Values estimated by a neural network for real and hypothetical materials (not calculations)

ML-HSE06 + spin-orbit coupling gives Zn0.5Mg0.5S0.625Se0.375/Al0.9375Ga0.0625As0.25P0.75 on GaAs(001) (remark: this method failed a lab check) a conduction band step from Zn0.5Mg0.5S0.625Se0.375 to Al0.9375Ga0.0625As0.25P0.75 of -0.36 eV. ML-HSE06 + spin-orbit coupling predicts that In0.1875Al0.125Ga0.6875As/In0.3125Al0.125Ga0.5625As on InP(001) (remark: this method failed a lab check) has a conduction band step from In0.1875Al0.125Ga0.6875As to In0.3125Al0.125Ga0.5625As of -0.04 eV. ML-HSE06 + spin-orbit coupling gives In0.6875Ga0.3125As/Al0.125Ga0.875Sb on InP(001) (remark: this method failed a lab check) a conduction band step from In0.6875Ga0.3125As to Al0.125Ga0.875Sb of 0.99 eV. ML-HSE06 + spin-orbit coupling predicts that Al0.625Ga0.375As0.125Sb0.875/Al0.875Ga0.125Sb on InAs(001) (remark: this method failed a lab check) has a conduction band step from Al0.625Ga0.375As0.125Sb0.875 to Al0.875Ga0.125Sb of -0.01 eV. ML-HSE06 + spin-orbit coupling gives Cd0.5625Zn0.4375S/Al0.5625Ga0.4375As0.625P0.375 on Zn0.625Cd0.375Se(001) (remark: this method failed a lab check) a conduction band step from Zn0.4375Cd0.5625S to Al0.5625Ga0.4375As0.625P0.375 of 0.44 eV. ML-HSE06 + spin-orbit coupling predicts that GaSb0.625As0.375/Cd0.375Zn0.625Se on AlAs0.375Sb0.625(001) (remark: this method failed a lab check) has a conduction band step from GaAs0.375Sb0.625 to Zn0.625Cd0.375Se of -0.13 eV. ML-HSE06 + spin-orbit coupling gives In0.375Ga0.625As0.3125P0.6875/AlP on Al0.6875Ga0.3125P(001) (remark: this method failed a lab check) a conduction band step from In0.375Ga0.625As0.3125P0.6875 to AlP of -0.43 eV. ML-HSE06 + spin-orbit coupling gives Al0.6875Ga0.3125Sb/In0.0625Al0.9375As0.625P0.375 on In0.5Ga0.5P(001) (remark: this method failed a lab check) a conduction band step from Al0.6875Ga0.3125Sb to In0.0625Al0.9375As0.625P0.375 of 0.00 eV. ML-HSE06 + spin-orbit coupling predicts that In0.625Ga0.375P0.875Sb0.125/ZnS0.375Se0.3125Te0.3125 on MgS(001) (remark: this method failed a lab check) has a conduction band step from In0.625Ga0.375P0.875Sb0.125 to ZnS0.375Se0.3125Te0.3125 of 0.30 eV. ML-HSE06 + spin-orbit coupling predicts that InAs/In0.3125Al0.6875As0.9375P0.0625 on InP(001) (remark: this method failed a lab check) has a conduction band step from InAs to In0.3125Al0.6875As0.9375P0.0625 of 0.98 eV. ML-HSE06 + spin-orbit coupling predicts that In0.25Ga0.75As0.4375P0.5625/In0.3125Al0.5Ga0.1875P on GaAs(001) (remark: this method failed a lab check) has a conduction band step from In0.25Ga0.75As0.4375P0.5625 to In0.3125Al0.5Ga0.1875P of -0.01 eV. ML-HSE06 + spin-orbit coupling predicts that Cd0.6875Zn0.3125Se/AlSb0.4375As0.5625 on InP(001) (remark: this method failed a lab check) has a conduction band step from Zn0.3125Cd0.6875Se to AlAs0.5625Sb0.4375 of 0.90 eV. ML-HSE06 + spin-orbit coupling gives In0.375Ga0.625As0.3125P0.6875/Zn0.4375Cd0.5625S0.4375Se0.5625 on Al0.125Ga0.875P(001) (remark: this method failed a lab check) a conduction band step from In0.375Ga0.625As0.3125P0.6875 to Zn0.4375Cd0.5625S0.4375Se0.5625 of -0.42 eV. ML-HSE06 + spin-orbit coupling predicts that Ge/Al0.625Ga0.375As0.6875Sb0.3125 on InAs0.125P0.875(001) (remark: this method failed a lab check) has a conduction band step from Ge to Al0.625Ga0.375As0.6875Sb0.3125 of 0.67 eV. ML-HSE06 + spin-orbit coupling predicts that Ge/AlSb0.4375As0.5625 on ZnSe(001) (remark: this method failed a lab check) has a conduction band step from Ge to AlAs0.5625Sb0.4375 of -0.10 eV. ML-HSE06 + spin-orbit coupling gives Ga0.625In0.375As/In0.1875Al0.8125As0.125Sb0.875 on GaAs0.75Sb0.25(001) (remark: this method failed a lab check) a conduction band step from In0.375Ga0.625As to In0.1875Al0.8125As0.125Sb0.875 of 0.59 eV. ML-HSE06 + spin-orbit coupling predicts that In0.0625Ga0.9375As0.25Sb0.75/AlSb on GaAs0.375Sb0.625(001) (remark: this method failed a lab check) has a conduction band step from In0.0625Ga0.9375As0.25Sb0.75 to AlSb of 0.34 eV. ML-HSE06 + spin-orbit coupling predicts that InAs/GaSb0.5625As0.4375 on In0.4375Ga0.5625As(001) (remark: this method failed a lab check) has a conduction band step from InAs to GaAs0.4375Sb0.5625 of 0.70 eV. ML-HSE06 + spin-orbit coupling gives Ge0.875Si0.125/Mg0.9375Zn0.0625S on Si0.25Ge0.75(001) (remark: this method failed a lab check) a conduction band step from Si0.125Ge0.875 to Zn0.0625Mg0.9375S of 0.36 eV. ML-HSE06 + spin-orbit coupling gives GaP0.125As0.875/GaSb0.125As0.875 on AlP(110) (remark: this method failed a lab check) a conduction band step from GaAs0.875P0.125 to GaAs0.875Sb0.125 of -0.19 eV. ML-HSE06 + spin-orbit coupling gives Zn0.4375Cd0.5625Se/Cd0.3125Mg0.6875Se on GaSb(110) (remark: this method failed a lab check) a conduction band step from Zn0.4375Cd0.5625Se to Cd0.3125Mg0.6875Se of 0.63 eV. ML-HSE06 + spin-orbit coupling predicts that In0.5625Ga0.4375As0.1875P0.75Sb0.0625/In0.5Al0.1875Ga0.3125P on GaAs(001) (remark: this method failed a lab check) has a conduction band step from In0.5625Ga0.4375As0.1875P0.75Sb0.0625 to In0.5Al0.1875Ga0.3125P of 0.33 eV. ML-HSE06 + spin-orbit coupling predicts that InP/Zn0.6875Mg0.3125Se0.625Te0.375 on InP(001) (remark: this method failed a lab check) has a conduction band step from InP to Zn0.6875Mg0.3125Se0.625Te0.375 of 0.58 eV. ML-HSE06 + spin-orbit coupling predicts that Ge0.9375Si0.0625/Ga0.8125Al0.1875As on GaAs(110) (remark: this method failed a lab check) has a conduction band step from Si0.0625Ge0.9375 to Al0.1875Ga0.8125As of 0.13 eV.